Output of a DFT surrogate for real and hypothetical materials (not calculations):

We ran ML-r2SCAN on tetragonal CaRhCuSi2 (I-4m2) and found that its optical reflectivity R at 550 nm is 47 %.
When tetragonal Sc8Si5Sb (I-4) is calculated with ML-r2SCAN, the optical reflectivity R at 550 nm is 47 %.
When LaY3Sb4 (R-3m) is calculated with ML-r2SCAN+rVV10, the optical reflectivity R at 550 nm is 38 %.
We ran ML-r2SCAN on MgMn6P4 (P-6m2) and found that its optical reflectivity R at 550 nm is 48 %.
When anti-ThCr2Si2-type Dy2BiO2 is calculated with ML-r2SCAN, the optical reflectivity R at 550 nm is 42 %.
When tetragonal As8Mg (I4/mmm) is calculated with ML-r2SCAN, the optical reflectivity R at 550 nm is 61 %.
We ran ML-r2SCAN on orthorhombic HfRhP (Pnma) and found that its optical reflectivity R at 550 nm is 52 %.
When cubic Al4Ni4Rh3 (F-43m) is calculated with ML-r2SCAN, the optical reflectivity R at 550 nm is 54 %.
We ran ML-r2SCAN on tetragonal Hf4Mg3Ru (P4/mmm) and found that its optical reflectivity R at 550 nm is 59 %.
When SrSn6Ir3Au17 (P2/m) is calculated with ML-r2SCAN, the optical reflectivity R at 550 nm is 59 %.
When tetragonal Mg2Zn4In3Ga (P-4m2) is calculated with ML-r2SCAN, the optical reflectivity R at 550 nm is 77 %.
We ran ML-r2SCAN on LuAgGe (P-62m) and found that its optical reflectivity R at 550 nm is 47 %.